All values below are estimates from a machine-learned model of what the named method would give, not calculations or measurements. Some random noise has been added.

Our ML-estimated DFT-HSE06 estimate of the association energy for neutral pair from neutral constituents (positive if bound) for a Mo-vacancy complex (V_Si–Mo_Si) in diamond cubic Si is 2.3 eV.
The ML-estimated DFT-HSE06 number for the binding energy (positive if they attract) (between neutral defects) of a Co–N defect pair (Co_Si–N_Ge) in zinc-blende Si₀.₅Ge₀.₅ (alloy with ordered site occupancy) is 2.37 eV.
For the vacancy-dopant cluster BiB2V in α-germanium, we find the ML-estimated DFT-HSE06 total complex binding energy (summed formation energies of the neutral constituents minus that of the neutral cluster) to be about 2.25 eV.
Applied to Zn on Ge's site next to interstitial Sc in zinc-blende SiGe (F-43m, an ordered alloy), ML-estimated DFT-HSE06 gives the binding energy of the complex for neutral pair from neutral constituents (isolated defects minus complex) as about 2.3 eV.
Entry for a silver atom occupying a germanium lattice site next to chromium at an interstitial site (Ag_{Ge}–Cr_{i}) in zinc-blende Si0.5Ge0.5 (ordered alloy phase): ML-estimated DFT-HSE06 binding energy (positive if they attract) (between neutral defects) = about 1.8 eV.
In ML-estimated DFT-HSE06, the interstitial trapping energy associated with the Ge4V complex in diamond cubic Si (Fd-3m, #227) with a single gold interstitial attached (remark: all defects neutral) is 5.0 eV.
The pair binding energy (neutral pair from neutral constituents, positive means attraction) for a defect pair of C at a substitutional site and the N interstitial in α-Ge, according to ML-estimated DFT-HSE06, is 1.5 eV.
In the case of Br_Si-W_Si in zinc-blende SiGe (ordered mixed crystal), the complex binding energy (isolated defects minus complex) for neutral defects from ML-estimated DFT-HSE06 is 1.9 eV.
Our ML-estimated DFT-HSE06 estimate of the interstitial trapping energy (energy before capture minus energy after, neutral charge states throughout) for the complex formed when a single chlorine interstitial joins a complex of one vacancy and four Mg on adjoining lattice sites in diamond cubic Si (Fd-3m) is about 5.55 eV.
The ML-estimated DFT-HSE06 number for the pair binding energy (positive if bound) for neutral defects of the complex formed by an interstitial zirconium atom and an interstitial manganese atom in diamond cubic Si (Fd-3m, #227) is 1.08 eV.
If you need the binding energy (positive if they attract) (between neutral defects) for a complex of a substitutional Ru impurity and S in an interstitial position in Si-I, ML-estimated DFT-HSE06 gives about 1.52 eV.
Question: For a vacancy with three In and one Ge on neighbouring lattice sites in diamond cubic Si (Fd-3m), what is the total binding energy (energy released on assembling the neutral cluster from isolated neutral defects) in ML-estimated DFT-HSE06? Answer: 5.1 eV.
Turning to a pair made of substitutional Ca and substitutional Ga in elemental silicon-I, the ML-estimated DFT-HSE06 binding energy of the complex (positive = bound) for neutral defects amounts to 1.0 eV.
In the case of the palladium interstitial added to the vacancy-centred Se3V cluster in Ge (remark: all defects neutral), the interstitial-to-cluster binding energy from ML-estimated DFT-HSE06 is about 1.5 eV.
Modelling an interstitial lithium atom bound to a single CV defect in diamond-cubic Ge with ML-estimated DFT-HSE06, one finds that the trap binding energy (last interstitial only, all species neutral, positive if trapped) is 2.59 eV.
For Hf(i)–Nb(i) in zinc-blende SiGe (ordered arrangement of the alloy atoms), the association energy (energy cost of separating the pair) for neutral pair from neutral constituents expected from ML-estimated DFT-HSE06 is 1.6 eV.
